| Crystal | Theory | Remark | Electron injection barrier [eV] |
|---|---|---|---|
| Im-3m Fe(110) on Cmcm BaCu4S3(021) | ML-r²SCAN+rVV10 with HSE06 band edges | this method failed a lab check | 0.1 |
| V3B4(001) (Immm)/gadolinium orthogallate (110) (Pnma) Schottky contact | ML-r²SCAN+rVV10 with HSE06 band edges | this method failed a lab check; 4f levels left out | 2.0 |
| chromium dioxide (100) (P4_2/mnm)/Bi2TeO6(010) (Cmce) Schottky contact | ML-r²SCAN+rVV10 with HSE06 band edges | this method failed a lab check | 1.2 |
| cobalt aluminide (110) (Pm-3m)/antimony telluride (0001) (R-3m) Schottky contact | ML-r²SCAN+rVV10 with HSE06 band edges | this method failed a lab check | -0.2 |
| molybdenum disilicide (001) (I4/mmm)/RuAl2(101) (Fddd) Schottky contact | ML-r²SCAN+rVV10 with HSE06 band edges | this method failed a lab check | 0.7 |
| R-3m Sb(01-15) on R-3m CuRhO2(01-12) | ML-r²SCAN+rVV10 with HSE06 band edges | this method failed a lab check | 1.1 |
| LuIr2(111) (Fd-3m)/PrCuS2(011) (P2_1/c) Schottky contact | ML-r²SCAN+rVV10 with HSE06 band edges | this method failed a lab check; 4f levels left out | 0.7 |
| HfIr3(111) (Pm-3m)/magnesium chloride (0001) (P-3m1) Schottky contact | ML-r²SCAN+rVV10 with HSE06 band edges | this method failed a lab check | 2.2 |